A fitted model's guesses for real and hypothetical materials (not first-principles results).

Formula	Symmetry	Functional	Formation energy [eV/atom]
KRbNa2P4Pt2	Cmcm	ML-DFT (r2SCAN)	-0.63